Properties predicted by machine learning for materials that may not exist

Within ML-r²SCAN, orthorhombic AgIn3Te2 (P212121, No. 19) is found to have an estimated band gap of 0.04 eV. Within ML-r2SCAN+rVV10, a BaSnO3(100) (Pm-3m)/BeTe(100) (F-43m) junction (remark: this method failed a lab check) is found to have a work of interfacial separation of 2.02 J/m². Within ML-r2SCAN+rVV10 with HSE06 band edges, Ir(001) on Ga2O3(100) (β-gallia structure) is found to have a barrier height Φ_Bn of 0.85 eV. Within ML-r²SCAN, orthorhombic Ru4Pd3NiEr4 (Cmcm, No. 63) is found to have a K_0 of 150 GPa. the (001) tetragonal Al2Si surface (I4/mmm, No. 139) was studied in ML-r2SCAN+rVV10, where its electron work function equals 4.47 eV. the (11-26) rhombohedral ordered MgTe0.25Se0.75 surface (R3m, No. 160) was studied in ML-r²SCAN, where its surface energy γ equals 0.57 J/m². a RbHgF3(110) (Pm-3m)/TaN(100) (Fm-3m) junction was studied in ML-r2SCAN+rVV10 (remark: this method failed a lab check), where its work of interfacial separation equals 2.82 J/m². the Li2O(111)/V(110) interface was studied in ML-r2SCAN+rVV10 with HSE06 band edges, where its barrier height Φ_Bn equals 3.84 eV. triclinic C22H30Te6Se2 (P-1, No. 2) was studied in ML-r2SCAN+rVV10, where its CBM effective mass equals 1.46 m_e. Within ML-r2SCAN with HSE06 band edges, a C-on-S substitution (CS) in orthorhombic Y2CaS4 (Pnma, No. 62) (remark: further charges may be stable) is found to have an acceptor ionization energy (0/-) of 1.48 eV. Within ML-r²SCAN, hexagonal In2Mg2O5 (P63/mmc, No. 194) is found to have a static k value of 10.1. A pair of Cs_Ca and Ca_Cs antisite defects in orthorhombic Pb5Ca2Cs5 (Cmmm, No. 65) (charge: 0) was studied in ML-r²SCAN, where its energy cost of swapping two nearby atoms equals 0.63 eV.